Machine-learning estimates, not calculations

Compound	Space group	Case	Method	Result
α-quartz SiO2	-	Na interstitial beside interstitial H	ML-predicted HSE06	E_B (neutral) 4.47 eV
rutile SnO2	-	complex of Mn substituting for Sn and a Zn_Sn substitution	ML-predicted HSE06	binding energy associated with Mn_Sn(0) + Zn_Sn(-1) → Mn_Sn–Zn_Sn(-1) 1.19 eV
4H-SiC	-	Bi_C substitution next to a vacant C site	surrogate HSE06	binding energy when E_F lies at the valence band's top 0.66 eV
monoclinic HfO2	P21/c	Sn-on-Hf substitution as a nearest neighbour of Te substituting for O	ML-HSE06	fixed-charge binding energy (q = +8) 0.02 eV
β-Si3N4	P63/m	first-neighbour pair formed by an interstitial O atom and the Zr_Si substitutional defect	ML-HSE06	pair binding energy for a Fermi level at the valence band's top 0.88 eV
zinc-blende SiGe	-	Al on Ge's site next to N on Si's site, an ordered alloy	estimated HSE06	neutral-state association energy 1.6 eV
beta-Ga2O3	C2/m	nearest-neighbor pair of tin substituting for gallium and a molybdenum atom occupying a gallium site	estimated HSE06	binding energy (attraction positive) for Mo_Ga(0) + Sn_Ga(+1) → Mo_Ga–Sn_Ga(+1) -0.03 eV
diamond-cubic Ge	-	H interstitial directly beside a single Fe interstitial	surrogate HSE06	binding energy for all-neutral constituents 1.45 eV
zinc-blende GaAs	-	Al on Ga's site next to Si on Ga's site	estimated HSE06	binding energy (attraction positive) for Al_Ga(0) + Si_Ga(+1) → Al_Ga–Si_Ga(+1) -0.02 eV
In0.5Ga0.5As, with In and Ga in alternate (001) planes (the real alloy is mostly random)	-	complex of Ge occupying one Ga site and Zn on the Ga sublattice at nearest-neighbour separation	ML-estimated HSE06	binding energy evaluated at the valence band's top 0.27 eV
h-BN	P63/mmc	H at an interstitial site and Na substituting for B on neighbouring sites	ML-estimated HSE06	defect-pair binding energy for Na_B(-1) + H_i(+1) → Na_B–H_i(0) 3.82 eV
2H-WSe2	-	one La atom in place of a host W atom adjacent to a single Se vacancy	surrogate HSE06	binding energy (Fermi level at mid-gap) 0.85 eV
α-Al2O3	R-3c	interstitial Cu atom adjacent to a single N interstitial	estimated HSE06	binding energy evaluated at the conduction band's bottom 0.5 eV
diamond cubic Si	Fd-3m	1NN complex of the Ag-on-Si substitution with C occupying one Si site	estimated HSE06	binding energy (positive if they attract) (Fermi level at the conduction band's bottom) 0.89 eV
m-ZrO2	-	Ga occupying one Zr site immediately neighbouring one C atom in place of a host Zr atom	surrogate HSE06	binding energy evaluated at the host's own trapped hole's level 0.81 eV
wurtzite BeO	-	K interstitial adjacent to N substituting for O	ML-estimated HSE06	binding energy for all-neutral constituents 7.26 eV
wurtzite GaN	-	substitutional S on the N sublattice paired with an Y_Ga substitution	ML-HSE06	binding energy (positive if they attract) (between neutral defects) -0.15 eV
quartz-type GeO2	-	C-on-Ge substitution next to Ti on the Ge sublattice	ML-predicted HSE06	reaction energy gain for C_Ge(0) + Ti_Ge(0) → C_Ge–Ti_Ge(0) 0.22 eV
molybdenite (MoS2)	P63/mmc	N_S-V_Mo complex	ML-estimated HSE06	binding energy (Fermi level at mid-gap) 0.05 eV
zinc-blende BAs	-	complex of a Te atom occupying an As site and a Ni atom at an interstitial site	ML-predicted HSE06	binding energy for Te_As(+1) + Ni_i(0) → Te_As–Ni_i(+1) -0.06 eV
HfZrO4	Pc	Cd_Zr-Li_i pair, an ordered alloy	ML-HSE06	binding energy of the -1 complex 0.79 eV
diamond	-	P substituting for C with the K_i defect as its nearest neighbour	ML-predicted HSE06	association energy for P_C(0) + K_i(+1) + e⁻ → P_C–K_i(0) 1.08 eV
wurtzite AlN	-	complex of Fe in place of one Al atom and a N_i interstitial	surrogate HSE06	binding energy (positive if they attract) (between neutral defects) 1.14 eV
Cu2O	Pn-3m	Br_O-O_i complex	surrogate HSE06	reaction energy gain for Br_O(0) + O_i(0) → Br_O–O_i(0) 0.7 eV